Machine-learning estimates, not calculations

- monoclinic HfO$_2$, nearest-neighbor C$_{\mathrm{Hf}}$–Be$_{\mathrm{Hf}}$ pair: ML-HSE06 pairing energy (Be$_{\mathrm{Hf}}^{0}$ + C$_{\mathrm{Hf}}^{0}$ ⇌ (Be$_{\mathrm{Hf}}$–C$_{\mathrm{Hf}}$)$^{0}$, energy cost of separating the pair) 1.53 eV